Machine-learning estimates, not calculations

Task: estimate the estimated r2SCAN+rVV10 result for Fddd TiSi2(010) on Pm-3m YZn(100).
Answer: work of separation (WoS) 3.08 J m-2

Q: What does estimated r2SCAN+rVV10 give for Pm-3n V3Sn(100) deposited on R-3 ZnTiO3(10-14) (remark: this method failed a lab check: work of separation)?
A: The work of separation (WoS) is 2.04 J m-2.

Q: What does estimated r2SCAN+rVV10 give for P4132 Ta3Al2C(110) deposited on P-4m2 AlInP2(100) [zincblende (110)] (remark: this method failed a lab check: work of separation)?
A: The work of separation (WoS) is 2.33 J m-2.

Task: estimate the estimated r2SCAN+rVV10 result for P-6m2 MoP(10-11) deposited on Fm-3m LuS(100).
Answer: work of separation (WoS) 2.29 J m-2

Task: estimate the estimated r2SCAN+rVV10 result for P-3m1 TiSe2(0001) on Fm-3m Ni(111).
Answer: work of separation (WoS) 1.6 J m-2

Task: estimate the estimated r2SCAN+rVV10 result for P4/nmm BaHfN2(001) deposited on Pm-3m KTaO3(110).
Answer: work of separation (WoS) 0.79 J m-2

Q: What does estimated r2SCAN+rVV10 give for Pa-3 PdAs2(100) on Im-3m Fe(110)?
A: The work of separation (WoS) is 2.76 J m-2.

Task: estimate the estimated r2SCAN+rVV10 result for P-3m1 Sb2Te(0001) deposited on Pm-3m VRh3(110).
Answer: work of separation (WoS) 2.55 J m-2

Task: estimate the estimated r2SCAN+rVV10 result for P6/mmm YCo5(10-10) deposited on I41/amd Sn(110).
Answer: work of separation (WoS) 3.14 J m-2

Q: What does estimated r2SCAN+rVV10 give for Pm-3m ZrIr3(111) deposited on R-3 ZnPtF6(01-12) (remark: this method failed a lab check: work of separation)?
A: The work of separation (WoS) is 1.47 J m-2.

Task: estimate the estimated r2SCAN+rVV10 result for Pm-3m HoRh(110) deposited on I4/mcm W5Si3(110).
Answer: work of separation (WoS) 3.63 J m-2

Q: What does estimated r2SCAN+rVV10 give for P4/mmm NbIr(110) deposited on P4/nmm ZrS(001)?
A: The work of separation (WoS) is 2.4 J m-2.

Q: What does estimated r2SCAN+rVV10 give for P-3m1 BaMg2Bi2(10-11) deposited on I4/mmm Cs2HgO2(110)?
A: The work of separation (WoS) is 0.7 J m-2.

Task: estimate the estimated r2SCAN+rVV10 result for P4/mmm MnPt(101) deposited on I41/amd YSi2(103).
Answer: work of separation (WoS) 2.79 J m-2

Q: What does estimated r2SCAN+rVV10 give for Ni(001) in contact with OsB2(110) (remark: this method has passed no lab check, and failed one on pairs that react)?
A: The interfacial cleavage energy is 4.26 J m-2.

Task: estimate the estimated r2SCAN+rVV10 result for F-43m ZnS(111)B on R-3m SnSb2Te4(0001).
Answer: work of separation (WoS) 0.34 J m-2

Q: What does estimated r2SCAN+rVV10 give for Pm-3n Nb3Te(110) deposited on Pm-3m ErMg(110)?
A: The work of separation (WoS) is 3.08 J m-2.

Task: estimate the estimated r2SCAN+rVV10 result for P63/mmc Re(0001) deposited on P21/c As2Se3(010) (remark: this method failed a lab check: work of separation).
Answer: work of separation (WoS) 2.46 J m-2

Task: estimate the estimated r2SCAN+rVV10 result for Pm-3m LiTl(110) deposited on Pnma Fe3C(110).
Answer: work of separation (WoS) 1.79 J m-2

Task: estimate the estimated r2SCAN+rVV10 result for Im-3m Na(111) deposited on Fm-3m Au(100).
Answer: work of separation (WoS) 1.75 J m-2

Q: What does estimated r2SCAN+rVV10 give for Pnma ZrPtGe(100) deposited on Cmc21 Bi2GeO5(100) (remark: this method failed a lab check: work of separation)?
A: The work of separation (WoS) is 3.85 J m-2.

Task: estimate the estimated r2SCAN+rVV10 result for Rh(111) in contact with VN(110) (remark: this method has passed no lab check, and failed one on pairs that react).
Answer: interfacial cleavage energy 4.14 J m-2

Q: What does estimated r2SCAN+rVV10 give for I-42d AgAlSe2(110) deposited on I-42d AgGaSe2(110)?
A: The work of separation (WoS) is 0.92 J m-2.

Q: What does estimated r2SCAN+rVV10 give for Pm-3m AuZn(100) on Fm-3m ThSe(100)?
A: The work of separation (WoS) is 1.73 J m-2.